# Surrogate-model predictions for known or invented materials

Na6ZnF8 in Fm-3m
functional: ML-HSE06 hybrid DFT
estimated band gap in the presence of spin-orbit coupling: 7.40 eV

hexagonal Ti₅GaSn₃ in #193
functional: ML-r2SCAN meta-GGA
remark: probably metallic, and in good metals electrons carry most of the heat
theoretical minimum κL: 1.02 W/(m K)